P-421m BaTe3(001) on R-3m CuCrO2(01-12) | ML-r2SCAN+rVV10 (remark: this method failed a lab check) | interface separation energy: 0.46 J/m^2
Pnma dinickel silicide (100)/Fm3̄m niobium carbide (100) interface | ML-r2SCAN+rVV10 (remark: this method failed a lab check) | interface separation energy: 3.19 J/m^2
Pmmn CuTe(001) on P-3m1 BaMg2Sb2(10-11) | ML-r2SCAN+rVV10 (remark: this method failed a lab check) | interface separation energy: 0.36 J/m^2
Pnma Pd₃B(010)/Fm3̄m strontium oxide (100) interface | ML-r2SCAN+rVV10 (remark: this method failed a lab check) | interface separation energy: 1.26 J/m^2
Pmmn copper monotelluride (001)/Fdd2 silver(III) oxide (110) interface | ML-r2SCAN+rVV10 (remark: this method failed a lab check) | interface separation energy: 1.33 J/m^2
I4/mcm pentamolybdenum trisilicide (101)/P4/nmm lanthanum copper oxysulfide (102) interface, lattice match 2 | ML-r2SCAN+rVV10 (remark: this method failed a lab check) | interface separation energy: 1.97 J/m^2
P6̄m2 tungsten carbide (112̄0)/P6/mmm SrPd₅(101̄0) interface | ML-r2SCAN+rVV10 (remark: this method failed a lab check) | interface separation energy: 4.13 J/m^2
P2₁/c Pt₅Se₄(001)/Fm3̄m titanium nitride (100) interface | ML-r2SCAN+rVV10 (remark: this method failed a lab check) | interface separation energy: 1.28 J/m^2
P-31m Ta2N(0001) on R-3m RbHoS2(0001), fit 2 | ML-r2SCAN+rVV10 (remark: this method failed a lab check) | interface separation energy: 0.33 J/m^2
Pm-3m TmAu(110) on P-6m2 WC(10-10) | ML-r2SCAN+rVV10 (remark: this method failed a lab check) | interface separation energy: 3.42 J/m^2
Pm3̄m Ti₃InN(100)/I4/mmm molybdenum disilicide (001) interface | ML-r2SCAN+rVV10 (remark: this method failed a lab check) | interface separation energy: 3.89 J/m^2
Pca21 HfO2(100) on F-43m AlAs(110) | ML-r2SCAN+rVV10 (remark: this method failed a lab check) | interface separation energy: 1.25 J/m^2
I-42d MgGeAs2(100) on Cmcm ZrSi2(010) | ML-r2SCAN+rVV10 (remark: this method failed a lab check) | interface separation energy: 2.17 J/m^2
P3₁21 selenium(101̄0)/Pnma scandium aluminate (110) interface | ML-r2SCAN+rVV10 (remark: this method failed a lab check) | interface separation energy: 0.47 J/m^2
Fm3̄m sodium chloride (110)/I4/mmm K₂HgO₂(001) interface | ML-r2SCAN+rVV10 (remark: this method failed a lab check) | interface separation energy: 0.33 J/m^2
Pm3̄n niobium-tin(110)/R3̄m bismuth selenide (0001) interface | ML-r2SCAN+rVV10 (remark: this method failed a lab check) | interface separation energy: 3.09 J/m^2
Fm3̄m platinum(110)/Fm3̄m magnesium oxide (100) interface, lattice match 2 | ML-r2SCAN+rVV10 (remark: this method failed a lab check) | interface separation energy: 1.21 J/m^2
I4/mmm Gd₂BiO₂(001)/I4̄ trinickel phosphide (110) interface | ML-r2SCAN+rVV10 (remark: this method failed a lab check) | interface separation energy: 2.71 J/m^2
I4/mcm Zr2Si(101) on Pca21 Bi2MoO6(110) | ML-r2SCAN+rVV10 (remark: this method failed a lab check) | interface separation energy: 2.90 J/m^2
Cmcm Al2TiO5(010) on P3221 SiO2(10-10) | ML-r2SCAN+rVV10 (remark: this method failed a lab check) | interface separation energy: 2.78 J/m^2
Cmc2₁ disilicon dinitride oxide (010)/P6₃/mmc Zr₃Al₃C₅(0001) interface | ML-r2SCAN+rVV10 (remark: this method failed a lab check) | interface separation energy: 2.84 J/m^2
Fm3̄m magnesium oxide (100)/P4₂/nmc zirconia(100) interface, lattice match 2 | ML-r2SCAN+rVV10 (remark: this method failed a lab check) | interface separation energy: 1.15 J/m^2
Pnma Ni2Si(101) on Ima2 Sr2In2O5(100) | ML-r2SCAN+rVV10 (remark: this method failed a lab check) | interface separation energy: 2.55 J/m^2
Im3̄m tantalum(110)/P2₁/c strontium metaniobate (010) interface | ML-r2SCAN+rVV10 (remark: this method failed a lab check) | interface separation energy: 2.22 J/m^2
Cmcm tantalum(V) nitride (001)/P6/mmm LaZn₅(101̄0) interface | ML-r2SCAN+rVV10 (remark: this method failed a lab check) | interface separation energy: 2.51 J/m^2
P6̄m2 niobium nitride (101̄0)/Fm3̄m lithium fluoride (100) interface | ML-r2SCAN+rVV10 (remark: this method failed a lab check) | interface separation energy: 0.51 J/m^2
Fm3̄m lead(110)/Cmcm Ca₃VN₃(001) interface | ML-r2SCAN+rVV10 (remark: this method failed a lab check) | interface separation energy: 1.02 J/m^2
P6₃/mmc PtSn(101̄0)/I4̄2m V₃S(110) interface | ML-r2SCAN+rVV10 (remark: this method failed a lab check) | interface separation energy: 2.18 J/m^2
P63/mmc C(0001) on R-3c LaAlO3(11-20) | ML-r2SCAN+rVV10 (remark: this method failed a lab check) | interface separation energy: 0.34 J/m^2
Cmcm calcium sulfate (100)/C2/m CuAl(112̄) interface | ML-r2SCAN+rVV10 (remark: this method failed a lab check) | interface separation energy: 0.63 J/m^2
Fm3̄m triiron aluminide (110)/Cmc2₁ ZrGeTe₄(010) interface | ML-r2SCAN+rVV10 (remark: this method failed a lab check) | interface separation energy: 1.32 J/m^2
P6₃mc aluminum nitride (112̄0)/P6̄m2 tungsten mononitride (101̄0) interface | ML-r2SCAN+rVV10 (remark: this method failed a lab check) | interface separation energy: 2.01 J/m^2